Estimates, from a fitted model

# ML-estimated shear modulus [gigapascals]; ML-estimated enthalpy of formation from the elements [eV/atom]; ML-estimated Debye θ [kelvin]
Nd<sub>2</sub>CaAl<sub>2</sub>O<sub>7</sub> is 107 -3.63 600
Fe3Sb is 46.3 -0.03 300
NbHfCo is 52 -0.28 270
Mg2Si0.79Sn0.19Sr0.01Sb0.01 is 44.0 -0.24 500
Cr2MgN is 90 -0.48 550
Zn<sub>0.42</sub>Mg<sub>1.58</sub>Si<sub>0.79</sub>Ge<sub>0.2</sub>Sb<sub>0.01</sub> is 48.7 -0.23 500
LaAl<sub>5</sub>O<sub>9</sub> is 78 -3.53 650
V<sub>2</sub>Si<sub>2</sub>O is 89 -1.12 570
NaMnH<sub>3</sub> is 27.7 -0.18 450
Zr0.15Ti0.85N0.97 is 184 -1.81 790
ordered Sr<sub>1.4</sub>Ca<sub>0.6</sub>MoO<sub>5</sub> is 40.5 -2.83 390
K2Be3Ge2Se5S3 is 17.2 -0.92 250
Yb<sub>0.4</sub>Y<sub>0.6</sub>Fe<sub>2</sub>Al<sub>10</sub> is 67 -0.31 500
Mn<sub>2.43</sub>Fe<sub>0.47</sub>Sr<sub>0.072</sub>Ba<sub>0.048</sub>Al<sub>1.98</sub>Si<sub>3</sub>O<sub>12</sub> is 97 -2.93 710
CaIF is 15.1 -3.03 210
DyFe2Br7 is 8.2 -1.28 140